Estimates for ideal, clean interfaces

## P-3m1 Tm2O2S(0001) on Fm-3m BaF2(111)
ML-r²SCAN+rVV10 results
work of separation: 0.72 J/m²

## orthorhombic IrGe(011)/rhombohedral ZnSnF6(01-12) interface
ML-r²SCAN+rVV10 results
remark: this method failed a lab check: work of separation
work of separation: 0.53 J/m²